Read every value below as a machine-learned estimate of what the stated method would give, not as a calculation or measurement. Some random noise has been added.

Surrogate HSE06 binding energy (positive if they attract) (between neutral defects) for W incorporated on the Al sublattice adjacent to Bi incorporated on the La sublattice in rhombohedral LaAlO$_{3}$: 1.28 eV.
At the surrogate HSE06 level, the pairing energy (energy released on pairing) for neutral defects for a missing phosphorus atom complexed with strontium replacing indium (V_P–Sr_In) in indium phosphide (InP) is 2.7 eV.
For V_Ge–Sn_Ge in zinc-blende SiGe (compositionally ordered alloy), the complex binding energy (neutral defects, isolated defects minus complex) at the surrogate HSE06 level of theory is 1.2 eV.
For a substitutional As atom sitting between the Y film and the Ge(001) surface (remark: an idealized interface), the interfacial segregation energy expected from surrogate r2SCAN is about -1.6 eV.
The surrogate r2SCAN number for the segregation energy (energy change on moving the dopant from inside the semiconductor to its most stable interface site) of the Sb_Ge substitutional defect at the Y₃Si₅/Ge(110) interface (remark: an idealized interface) is -1.4 eV.
For the interstitial-to-cluster binding energy of Ge containing interstitial Al attached to a vacancy whose nearest neighbours include one N (remark: all defects neutral), surrogate HSE06 yields about 5.5 eV.
Entry for a Bi-for-O substitution paired with H at an interstitial site (Bi(O)–H(i)) in ordered Hf0.5Zr0.5O2 (#7, ordered mixed crystal): surrogate HSE06 binding energy (energy cost of separating the pair) for neutral defects = 2.94 eV.
Estimated film-substrate work of separation (including relaxation, with the impurity remaining on the surface where it is more stable) for the interface between Au(111) and AlF₃(112̄0) containing an amount of O equivalent to 1/4 ML (remark: this method failed a lab check: a work of adhesion's change between two substrates) (surrogate r2SCAN+rVV10): 0.05 J m-2.
The interfacial work of separation that surrogate r2SCAN+rVV10 assigns to the TiAl(101)/tetragonal zirconia-structured HfO₂(101) interface with 5.6e14 atoms/cm² of N (remark: this method failed a lab check: a work of adhesion's change between two substrates) is about 1.8 J m-2.
For reference, the surrogate HSE06 total association energy (energy released when the vacancy and all dopants come together, all species neutral) for a vacancy whose nearest neighbours include one Si and three Te in Ge is 6.6 eV.
The energy of segregation (dopant at the optimal interface site minus dopant in the semiconductor) that surrogate r2SCAN assigns to interstitial W sitting between the Mo₂B film and the Ge(111) surface (remark: an idealized interface) is about -3.7 eV.
